# Values estimated by a neural network for possibly hypothetical materials

We ran ML-r2SCAN+rVV10 on a (001)-oriented monoclinic K3TeO surface in No. 11 and found that its ionization potential (IP) is 2.30 eV.
When monoclinic Ba3Sr3Mg2O2 in No. 11 is calculated with ML-r2SCAN, the B0 is 21.6 GPa.
When Ca3Gd2S2O12 in P21 is calculated with ML-r2SCAN, the ε∞ is 3.31.
When a neutral La-site vacancy in orthorhombic BaLaCuH4O in No. 40 (lanthanum chemical potential at its upper limit) is calculated with ML-r2SCAN, the formation energy E_f is 5.78 eV.